Estimates for ideal, clean interfaces

| formula | theory | remark | ideal work of separation [J/m^2] |
|---|---|---|---|
| YSi(001) with a Zn(0001) overlayer | ML-r²SCAN+rVV10 | - | 1.69 |
| NaI(100) with a KO(010) overlayer | ML-r²SCAN+rVV10 | - | 0.41 |
| Pnnm PtGe2(010) on I4/mmm Mn2Au(110) | ML-r²SCAN+rVV10 | - | 2.21 |
| NaCl(110) with a β-W(110) overlayer | ML-r²SCAN+rVV10 | this method failed a lab check: work of separation | 0.73 |
| TbMg(110) with a ScSe(100) overlayer | ML-r²SCAN+rVV10 | - | 1.35 |
| SrTe(100) with a SrNbO3(100) overlayer | ML-r²SCAN+rVV10 | this method failed a lab check: work of separation | 0.64 |
| ScPtSb(110) with a HgCdTe2(112) [zincblende (110)] overlayer | ML-r²SCAN+rVV10 | - | 1.45 |
| CuAl2(101) with a Rh2P(100) overlayer | ML-r²SCAN+rVV10 | - | 4.59 |
| R-3c Ni3C(01-12) on R-3m KErTe2(10-14) | ML-r²SCAN+rVV10 | this method failed a lab check: work of separation | 1.87 |
| P4/nmm BiOBr(001) on R-3m NaRhO2(10-14) | ML-r²SCAN+rVV10 | - | 0.5 |
| BaNiO3(11-20) with a SrTe(100) overlayer | ML-r²SCAN+rVV10 | - | 0.88 |
| Ti(0001) on a fluorite-structured BaF2(111) substrate | ML-r²SCAN+rVV10 | this method failed a lab check: a work of adhesion's change between two substrates | 0.97 |